KTcO₄ [P2₁/c], interstitial H atom (Hᵢ), in the growth limit that most favours this defect; ML-r²SCAN with HSE06 band edges (remark: further charges may be stable); charge-state +1 formation energy (EF at the VB maximum): -2.15 eV